Estimates for ideal, clean interfaces

orthorhombic dinickel germanide (101)/tetragonal FeNi (101) stack by surrogate r²SCAN+rVV10 -> ideal work of separation 3.71 J/m2
cubic lead (110)/tetragonal cobalt distannide (101) stack by surrogate r²SCAN+rVV10 -> ideal work of separation 1.22 J/m2
cubic YPt3 (110)/rhombohedral sodium azide (11-20) stack by surrogate r²SCAN+rVV10 (remark: this method failed a lab check: work of separation) -> ideal work of separation 0.97 J/m2
hexagonal palladium monotelluride (10-10)/hexagonal carbon (0001) stack by surrogate r²SCAN+rVV10 -> ideal work of separation 0.33 J/m2